Values estimated by a neural network for possibly hypothetical materials (not first-principles results):

ML-DFT-r2SCAN run on strontium chromate in No. 125 finished: electron Frohlich coupling = 4.5
ML-DFT-r2SCAN run on K4Rb2YAmV4O16 in No. 164 finished: electron Frohlich coupling = 9.0